Estimated by a model fitted to DFT

Compound & Functional & Remark & Work of separation [J/m²] \\
\hline
rhombohedral Sb(0001)/cubic BP(111)B interface & ML-r²SCAN+rVV10 & this method failed a lab check: work of separation & 0.6 \\
orthorhombic Pb$_3$O$_4$(110)/hexagonal CdS(10$\bar{1}$0) interface & ML-r²SCAN+rVV10 & - & 0.4 \\
hexagonal NbN(10$\bar{1}$0)/kesterite Cu$_2$ZnGeTe$_4$(001) interface & ML-r²SCAN+rVV10 & this method failed a lab check: work of separation & 1 \\
Pm-3m HfIr3(110) on Fm-3m Au(100) & ML-r²SCAN+rVV10 & - & 3.7 \\
L12 VIr$_3$(110)/cubic antiperovskite Ca$_3$PN(110) interface & ML-r²SCAN+rVV10 & this method failed a lab check: work of separation & 2.7 \\
Pm-3m VTc(110) on P-3m1 La2O2S(01-11) & ML-r²SCAN+rVV10 & this method failed a lab check: work of separation & 1.6 \\
P42/mnm IrO2(100) on R-3m TlBiTe2(0001) & ML-r²SCAN+rVV10 & this method failed a lab check: work of separation & 1.2 \\
trigonal SrMg$_2$As$_2$(0001)/cubic Cs$_2$PbCl$_6$(111) interface & ML-r²SCAN+rVV10 & - & 1.1 \\
trigonal HfS$_2$(0001)/rock-salt KF(100) interface & ML-r²SCAN+rVV10 & - & 0.2 \\
I41/amd WB(001) on Pm-3m SrMg(100) & ML-r²SCAN+rVV10 & - & 2.1 \\
TiAl(101) on a Nb$_2$C(01$\bar{1}$1) substrate & ML-r²SCAN+rVV10 & this method has passed no lab check, and failed one on pairs that react & 3.8 \\
orthorhombic NiGe(001)/orthorhombic YSi(001) interface & ML-r²SCAN+rVV10 & - & 2.2 \\
hexagonal Tc(0001)/CsCl-type LiTl(111) interface & ML-r²SCAN+rVV10 & - & 2.4 \\
orthorhombic P(010)/perovskite LaRhO$_3$(001) interface & ML-r²SCAN+rVV10 & - & 1.3 \\
Pm-3n Mo3Ga(100) on R-3c TeO3(01-12) & ML-r²SCAN+rVV10 & this method failed a lab check: work of separation & 6.1 \\
tetragonal NbAs(001)/NaTl-type LiGa(110) interface & ML-r²SCAN+rVV10 & - & 2.8 \\